These calculated values have been blurred a little, so none is exact

approximate HSE06 run on bixbyite In2O3, H_i-H_i complex finished: binding energy (positive if they attract) (between neutral defects) = -0.23 eV
approximate HSE06 run on alpha-Al2O3, nearest-neighbor pair of a Cu_i interstitial and carbon at an oxygen site (remark: the host may rearrange around C_O–Cu_i(+3); a level of C_O–Cu_i may be missing) finished: transition level above valence band (+3/+1) = 1.98 eV
approximate HSE06 run on diamond cubic Si (space group Fd-3m), P_Si-C_i complex finished: binding energy (positive if they attract) (between neutral defects) = 1.21 eV
approximate HSE06 run on AlN, Ga atom at an interstitial site with charge +3, wurtzite finished: migration barrier (within the (0 0 1) plane) = 1.46 eV
approximate HSE06 run on cubic diamond (C), As on C's site next to interstitial H finished: fixed-charge binding energy (q = +1) = 0 eV
approximate HSE06 run on Hf0.5Zr0.5O2 in hafnia's polar orthorhombic form, with Hf and Zr in alternate (001) planes, complex of a C_O substitution and F replacing an O atom (remark: the host may rearrange around C_O–F_O(+5)) finished: ε(+5/+3) − E_V = 2.67 eV
approximate HSE06 run on InGaZnO4 (space group P2/m), Sn on the Ga sublattice and Al occupying one Ga site on neighbouring sites, an ordered alloy finished: binding energy, neutral complex from neutral partners = -0.25 eV
approximate HSE06 run on 4H-SiC, As_Si-Sc_Si complex finished: binding energy (positive if they attract) (between neutral defects) = 3.17 eV
approximate HSE06 run on HfO2 (space group Pca21), vacancy of O next to a vacancy of O finished: binding energy (Fermi level at the conduction band's bottom) = 0.63 eV
approximate HSE06 run on diamond-cubic Ge (space group Fd-3m), nearest-neighbor pair of a missing germanium atom and phosphorus at a germanium site finished: charge transition level (0/-1) below the conduction band minimum = 0.17 eV
approximate HSE06 run on alpha-quartz GeO2 (space group P3121), nearest-neighbour pair of the F_O substitutional defect and P substituting for Ge finished: association energy for F_O(+1) + P_Ge(+1) → F_O–P_Ge(+2) = -0.56 eV
approximate r2SCAN run on YOF, Mn_i in charge state +2, rhombohedral, unpaired electrons: 5 (remark: In r2SCAN the search met a form with two or more host atoms on other elements' sites, 2.6 eV under the path's top) finished: long-range migration barrier (within the (0 0 1) plane) = 3.14 eV
approximate HSE06 run on zinc-blende GaP (space group F-43m), one Si atom in place of a host Ga atom in the first coordination shell of the N_P substitutional defect finished: pair binding energy at total charge 0 = 0.23 eV
approximate HSE06 run on A-La2O3, Hf_La substitution finished: transition level below conduction band (+1/-1) = 0.18 eV
approximate HSE06 run on cubic Y2O3, N_O-H_i pair finished: CBM-referenced depth of ε(0/-2) = 1.41 eV
approximate HSE06 run on alpha-quartz SiO2, nearest-neighbor pair of a tin atom occupying a silicon site and substitutional aluminum on the silicon sublattice finished: fixed-charge binding energy for Al_Si(+1) + Sn_Si(0) → Al_Si–Sn_Si(+1) = -0.41 eV
approximate HSE06 run on β-Si3N4, C_Si-Mg_Si complex finished: binding energy (positive if they attract) (Fermi level at mid-gap) = 0.42 eV
approximate HSE06 run on beta-Ga2O3 (space group C2/m), complex of In replacing a Ga atom and substitutional N on the O sublattice (remark: In_Ga–N_O(+5) can rearrange into a lower defect; the host may rearrange around In_Ga–N_O(+5); In_Ga–N_O(+5) may not be converged) finished: binding energy associated with In_Ga(0) + N_O(+4) + h⁺ → In_Ga–N_O(+5) = -1.33 eV
approximate HSE06 run on monoclinic ZrO2, Ga on Zr's site next to Hf on Zr's site (remark: the host may rearrange around Ga_Zr–Hf_Zr(+1); the host may rearrange around Ga_Zr–Hf_Zr(+2)) finished: ε(+2/+1) above the valence band maximum = -0.03 eV
approximate HSE06 run on zinc-blende GaAs, Ga occupying one As site directly beside a single S atom replacing As finished: transition level above valence band (+1/0) = -0.08 eV
approximate HSE06 run on zinc-blende SiGe (space group F-43m), interstitial H, an ordered alloy finished: E(+1/-1) − E_VBM = 0.48 eV
approximate HSE06 run on rhombohedral perovskite LaAlO3, first-neighbour pair formed by a vacancy left by a missing O atom and substitutional F on the O site finished: position of the +3/+2 level above the VBM = 3.99 eV
approximate r2SCAN run on bulk 2H-MoS2, 0 state of the Zr interstitial (remark: In r2SCAN a form with the displaced host atom further from the guest, or the host further rearranged, lies up to 0.3 eV below the lowest compact form) finished: diffusion barrier (within the (0 0 1) plane) = 1.25 eV
approximate r2SCAN run on W (space group Im-3m), F on interstitial sites, bcc finished: diffusion barrier (in all three dimensions) = 0.17 eV
approximate HSE06 run on fluorite CaF2, Na_Ca substitution next to Y replacing a Ca atom finished: +1/0 level, VBM-referenced = 1.3 eV
approximate HSE06 run on rutile SnO2, diffusing N interstitials in charge state +1, unpaired electrons: 2 (remark: If the spin changes on the way, to 0 unpaired electrons, the barrier in r2SCAN could be as low as 1.06 eV; If the spin changes on the way, to 0 unpaired electrons, the barrier in HSE06 could be as low as 1.03 eV) finished: hopping barrier for long-range diffusion (along [1 -1 0]) = 1.44 eV
approximate HSE06 run on orthorhombic Si2N2O, V_Si defect adjacent to a vacant O site (remark: the host may rearrange around v_O–v_Si(+2); a lower state of v_O–v_Si(+2) may be missing) finished: +2/0 level, VBM-referenced = 1.7 eV
approximate HSE06 run on wurtzite GaN (space group P63mc), Al on the Ga site paired with substitutional Sn on the Ga sublattice finished: neutral-state association energy = -0.08 eV
approximate r2SCAN run on Nb, substitutional Ge on the Nb sublattice diffusing with a Nb vacancy, bcc finished: migration enthalpy (in all three dimensions) = 0.67 eV
approximate r2SCAN run on cubic BN, Zr interstitial [+4] (remark: In r2SCAN a form with the displaced host atom further from the guest, or the host further rearranged, lies up to 0.6 eV below the lowest compact form) finished: migration energy (in all three dimensions) = 4.13 eV
approximate HSE06 run on zinc-blende InP, sulfur on the phosphorus site paired with silicon substituting for indium finished: ε(+2/+1) above the valence band maximum = 1.86 eV
approximate HSE06 run on rock-salt MgO, substitutional Ga on the Mg site next to the Ga_Mg substitutional defect finished: binding energy (positive if they attract) (Ga_Mg(+1) + Ga_Mg(+1) → Ga_Mg–Ga_Mg(+2)) = -0.12 eV